In0.5Ga0.5As0.875P0.125/GaP on InP(001) by ML-HSE06 + SOC (remark: this method failed a lab check) → ΔEc (GaP relative to In₀.₅Ga₀.₅As₀.₈₇₅P₀.₁₂₅) 0.3 eV
In₀.₁₂₅Al₀.₃₇₅Ga₀.₅P/AlP interface, coherently strained to (110)-oriented Ge by ML-HSE06 + SOC (remark: this method failed a lab check) → ΔEc (AlP relative to In₀.₁₂₅Al₀.₃₇₅Ga₀.₅P) -0.3 eV
Ga₀.₈₁₂₅Al₀.₁₈₇₅As/Al₀.₈₇₅In₀.₁₂₅P interface, coherently strained to (110)-oriented In₀.₁₂₅Ga₀.₈₇₅P by ML-HSE06 + SOC (remark: this method failed a lab check) → ΔEc (In₀.₁₂₅Al₀.₈₇₅P relative to Al₀.₁₈₇₅Ga₀.₈₁₂₅As) -0.3 eV
ZnSe0.5Te0.5/ZnTe on In0.125Al0.875As(001) by ML-HSE06 + SOC (remark: this method failed a lab check) → ΔEc (ZnTe relative to ZnSe₀.₅Te₀.₅) 0.3 eV
Ga₀.₆₈₇₅In₀.₃₁₂₅As/AlSb₀.₂₅As₀.₇₅ interface, coherently strained to (001)-oriented Si₀.₂₅Ge₀.₇₅ by ML-HSE06 + SOC (remark: this method failed a lab check) → ΔEc (AlAs₀.₇₅Sb₀.₂₅ relative to In₀.₃₁₂₅Ga₀.₆₈₇₅As) 0.3 eV
Ga₀.₃₇₅In₀.₆₂₅As/In₀.₁₈₇₅Ga₀.₈₁₂₅As₀.₃₁₂₅P₀.₃₇₅Sb₀.₃₁₂₅ interface, coherently strained to (001)-oriented GaAs by ML-HSE06 + SOC (remark: this method failed a lab check) → ΔEc (In₀.₁₈₇₅Ga₀.₈₁₂₅As₀.₃₁₂₅P₀.₃₇₅Sb₀.₃₁₂₅ relative to In₀.₆₂₅Ga₀.₃₇₅As) 0.6 eV
Mg₀.₂₅Cd₀.₇₅Se/Mg₀.₃₇₅Cd₀.₆₂₅Se interface, coherently strained to (001)-oriented InP by ML-HSE06 + SOC (remark: this method failed a lab check) → ΔEc (Cd₀.₆₂₅Mg₀.₃₇₅Se relative to Cd₀.₇₅Mg₀.₂₅Se) 0.2 eV
Hg₀.₀₆₂₅Mg₀.₉₃₇₅Se₀.₆₂₅Te₀.₃₇₅/In₀.₂₅Al₀.₇₅As₀.₃₇₅Sb₀.₆₂₅ interface, coherently strained to (001)-oriented GaSb by ML-HSE06 + SOC (remark: this method failed a lab check) → ΔEc (In₀.₂₅Al₀.₇₅As₀.₃₇₅Sb₀.₆₂₅ relative to Hg₀.₀₆₂₅Mg₀.₉₃₇₅Se₀.₆₂₅Te₀.₃₇₅) 0.2 eV
Mg0.25Zn0.75O/Al0.375Ga0.625N on ZnO(10−10) by ML-HSE06 + SOC (remark: this method failed a lab check) → ΔEc (Al₀.₃₇₅Ga₀.₆₂₅N relative to Mg₀.₂₅Zn₀.₇₅O) 0.4 eV
GaAs/In₀.₁₂₅Al₀.₈₇₅As₀.₆₂₅P₀.₃₇₅ interface, coherently strained to (001)-oriented In₀.₅Al₀.₅P by ML-HSE06 + SOC (remark: this method failed a lab check) → ΔEc (In₀.₁₂₅Al₀.₈₇₅As₀.₆₂₅P₀.₃₇₅ relative to GaAs) 0.1 eV
Ga₀.₇₅In₀.₂₅As/AlSb₀.₀₆₂₅As₀.₉₃₇₅ interface, coherently strained to (001)-oriented GaAs by ML-HSE06 + SOC (remark: this method failed a lab check) → ΔEc (AlAs₀.₉₃₇₅Sb₀.₀₆₂₅ relative to In₀.₂₅Ga₀.₇₅As) 0.3 eV
In0.125Ga0.875As0.625P0.375/Al0.5Ga0.5As0.8125Sb0.1875 on In0.1875Ga0.8125P(001) by ML-HSE06 + SOC (remark: this method failed a lab check) → ΔEc (Al₀.₅Ga₀.₅As₀.₈₁₂₅Sb₀.₁₈₇₅ relative to In₀.₁₂₅Ga₀.₈₇₅As₀.₆₂₅P₀.₃₇₅) -0.1 eV
Ga₀.₃₇₅Al₀.₆₂₅N/In₀.₁₂₅Al₀.₃₁₂₅Ga₀.₅₆₂₅N interface, coherently strained to (101̄0)-oriented Al₀.₃₇₅Ga₀.₆₂₅N by ML-HSE06 + SOC (remark: this method failed a lab check) → ΔEc (In₀.₁₂₅Al₀.₃₁₂₅Ga₀.₅₆₂₅N relative to Al₀.₆₂₅Ga₀.₃₇₅N) -0.7 eV
Ga₀.₅₆₂₅In₀.₄₃₇₅As/Al₀.₃₁₂₅In₀.₆₈₇₅As interface, coherently strained to (001)-oriented GaAs by ML-HSE06 + SOC (remark: this method failed a lab check) → ΔEc (In₀.₆₈₇₅Al₀.₃₁₂₅As relative to In₀.₄₃₇₅Ga₀.₅₆₂₅As) 0.2 eV
GaSb/InAs0.9375P0.0625 on In0.875Al0.125As(001) by ML-HSE06 + SOC (remark: this method failed a lab check) → ΔEc (InAs₀.₉₃₇₅P₀.₀₆₂₅ relative to GaSb) -0.9 eV
Al₀.₄₃₇₅Ga₀.₅₆₂₅As₀.₉₃₇₅Sb₀.₀₆₂₅/Al₀.₁₈₇₅In₀.₈₁₂₅As interface, coherently strained to (001)-oriented InAs by ML-HSE06 + SOC (remark: this method failed a lab check) → ΔEc (In₀.₈₁₂₅Al₀.₁₈₇₅As relative to Al₀.₄₃₇₅Ga₀.₅₆₂₅As₀.₉₃₇₅Sb₀.₀₆₂₅) -0.4 eV
Al0.9375Ga0.0625As/In0.3125Ga0.6875P on GaAs(110) by ML-HSE06 + SOC (remark: this method failed a lab check) → ΔEc (In₀.₃₁₂₅Ga₀.₆₈₇₅P relative to Al₀.₉₃₇₅Ga₀.₀₆₂₅As) 0.1 eV
Ga₀.₈₁₂₅In₀.₁₈₇₅As/Ga₀.₆₂₅Al₀.₃₇₅P interface, coherently strained to (001)-oriented AlAs by ML-HSE06 + SOC (remark: this method failed a lab check) → ΔEc (Al₀.₃₇₅Ga₀.₆₂₅P relative to In₀.₁₈₇₅Ga₀.₈₁₂₅As) 0.2 eV
Ga₀.₂₅In₀.₇₅As/Ga₀.₈₁₂₅In₀.₁₈₇₅As interface, coherently strained to (001)-oriented GaSb by ML-HSE06 + SOC (remark: this method failed a lab check) → ΔEc (In₀.₁₈₇₅Ga₀.₈₁₂₅As relative to In₀.₇₅Ga₀.₂₅As) 0.1 eV
InP/Ge₀.₈₁₂₅Si₀.₁₈₇₅ interface, coherently strained to (110)-oriented Al₀.₃₇₅Ga₀.₆₂₅As by ML-HSE06 + SOC (remark: this method failed a lab check) → ΔEc (Si₀.₁₈₇₅Ge₀.₈₁₂₅ relative to InP) 0.1 eV
InAs0.875Sb0.125/In0.0625Al0.9375As on In0.3125Ga0.6875As0.5P0.5(001) by ML-HSE06 + SOC (remark: this method failed a lab check) → ΔEc (In₀.₀₆₂₅Al₀.₉₃₇₅As relative to InAs₀.₈₇₅Sb₀.₁₂₅) 0.8 eV
In₀.₀₆₂₅Al₀.₆₂₅Ga₀.₃₁₂₅As₀.₈₁₂₅P₀.₁₈₇₅/In₀.₀₆₂₅Al₀.₅₆₂₅Ga₀.₃₇₅As₀.₇₅P₀.₂₅ interface, coherently strained to (001)-oriented GaAs by ML-HSE06 + SOC (remark: this method failed a lab check) → ΔEc (In₀.₀₆₂₅Al₀.₅₆₂₅Ga₀.₃₇₅As₀.₇₅P₀.₂₅ relative to In₀.₀₆₂₅Al₀.₆₂₅Ga₀.₃₁₂₅As₀.₈₁₂₅P₀.₁₈₇₅) 0.0 eV
InP₀.₆₂₅As₀.₃₇₅/MgTe₀.₅₆₂₅S₀.₄₃₇₅ interface, coherently strained to (001)-oriented InP by ML-HSE06 + SOC (remark: this method failed a lab check) → ΔEc (MgS₀.₄₃₇₅Te₀.₅₆₂₅ relative to InAs₀.₃₇₅P₀.₆₂₅) 1.2 eV
Ga₀.₇₅In₀.₂₅Sb/Al₀.₀₆₂₅In₀.₉₃₇₅As interface, coherently strained to (001)-oriented GaSb by ML-HSE06 + SOC (remark: this method failed a lab check) → ΔEc (In₀.₉₃₇₅Al₀.₀₆₂₅As relative to In₀.₂₅Ga₀.₇₅Sb) -0.7 eV